Neural-network predictions for known or invented materials (not simulated directly).

When La₅BiIn₂ intermetallic [Pbam, #55] is calculated with ML-r2SCAN meta-GGA, the ρλ along the worst axis is 49.9 ×10⁻¹⁶ Ω m².
When Mn₂Ni₃Pt₂ intermetallic [C2/m, #12] is calculated with ML-r2SCAN meta-GGA, the ρλ along the worst axis is 19.2 ×10⁻¹⁶ Ω m².
When the cobalt indium silicide Co₂In₂Si₃ [P3̄m1, #164] is calculated with ML-r2SCAN meta-GGA, the ρλ along the worst axis is 36.9 ×10⁻¹⁶ Ω m².
When Ni6CdZnB4 [P-31m] is calculated with ML-r2SCAN meta-GGA, the ρλ along the worst axis is 20.4 ×10⁻¹⁶ Ω m².
When ZrMn₂Pt₈ intermetallic [C2/m, #12] is calculated with ML-r2SCAN meta-GGA, the ρλ along the worst axis is 27.8 ×10⁻¹⁶ Ω m².
When Ba₃CaIr₂ intermetallic [Pmm2, #25] is calculated with ML-r2SCAN+rVV10, the ρλ along the worst axis is 87 ×10⁻¹⁶ Ω m².
When Hf₂MgAlCu₃Sn [R3, #146] is calculated with ML-r2SCAN meta-GGA, the ρλ along the worst axis is 31.3 ×10⁻¹⁶ Ω m².
We ran ML-r2SCAN meta-GGA on Cu₅Au₆Zn intermetallic [Immm, #71] and found that its ρλ along the worst axis is 9.2 ×10⁻¹⁶ Ω m².
When Cr₂MoAl₃ intermetallic [R3̄m, #166] is calculated with ML-r2SCAN meta-GGA, the ρλ along the worst axis is 39.7 ×10⁻¹⁶ Ω m².
We ran ML-r2SCAN meta-GGA on Sr₂Ca₃LaIn₆Fe₆ [P3m1, #156] and found that its ρλ along the worst axis is 73 ×10⁻¹⁶ Ω m².
When the iridium germanide IrGe₃ [Cmcm, #63] is calculated with ML-r2SCAN meta-GGA, the ρλ along the worst axis is 30.3 ×10⁻¹⁶ Ω m².
We ran ML-r2SCAN meta-GGA on the yttrium zinc germanide Y₂Zn₅Ge₄ [Fmmm, #69] and found that its ρλ along the worst axis is 35.1 ×10⁻¹⁶ Ω m².